# Surrogate-model predictions for materials that may not exist (not simulated directly)

[ML-r2SCAN] barium rhenium carbide Ba3ReC4 [Cmmm, No. 65], (201) slab: WF = 2.10 eV
[ML-r2SCAN] Pd5Se2 [C2/c], (100) surface: H adsorption energy (r2SCAN) = -0.22 eV
[ML-HSE06+SOC] AlxGa1−xAs (x = 0.5)–Si1−xGex (x = 0.21875) heterointerface, coherently strained to (001)-oriented GaAs (remark: this method failed a lab check): valence band offset of Al0.5Ga0.5As with respect to Si0.78125Ge0.21875 = -0.31 eV
[ML-HSE06] TbBO3 [C2/c], (21-1) surface, from the bulk band edges (remark: 4f levels left out): VBM depth below vacuum = 7.91 eV
[ML-r2SCAN+rVV10] film of Sr2B2O5(100) [P2_1/c] on Pb2ZrTiO6(100) [I4mm] [perovskite (110)], fit 2 (remark: this method failed a lab check): work of interfacial separation = 1.22 J m-2
[ML-r2SCAN+rVV10] amorphous Al53Ti27Ni20 oxide (remark: a learned potential made the glass): formation energy relative to the pure elements = -3.01 eV atom⁻¹
[ML-r2SCAN] cerium tin oxide CeSn3O8 [P2/m, No. 10]: predicted E_g = 1.84 eV
[ML-r2SCAN+U] K2NiF4-type NiRb2F4: K_0 = 48.0 GPa